crystal; symmetry; case; theory; result
Sr₄Ti₄Si₂C₂N; R3m; (101̄1) face; an ML model of the study of adsorption in HSE06+D4 (starting from r²SCAN+rVV10's structures); energy change on oxygen adsorption using the HSE06 hybrid functional with Grimme's D4 dispersion -2.8 eV
GaPt₃; Cm; (312) face; ML-RPBE; ΔE_N (RPBE) 0.9 eV
V₂GeN; P6₃/mmc; (101̄1) face; ML-RPBE; ΔE_N (RPBE) -0.7 eV
BaCo₂Ge₂; I4/mmm; (001) face; an ML model of the study of adsorption in HSE06+D4 (starting from r²SCAN's structures); E_ads of HCOO (HSE06+D4) -2.6 eV
Mn₇Pt₃; C2/m; (010) face; ML-r2SCAN; ΔE_ads(H₂O) at the r²SCAN level -0.6 eV
Sn₃IrO; Cmcm; (130) face; ML-RPBE; ΔE_H (RPBE) -0.3 eV
Mn₄Sn₃As₂P₁₄; P2₁/c; (110) face; an ML model of the study of adsorption in HSE06 (starting from r²SCAN's structures); COOH adsorption energy (HSE06) -0.8 eV
Zr₂GeSi; P2₁/m; (103̄) face; ML-RPBE; ΔE_H (RPBE) -0.1 eV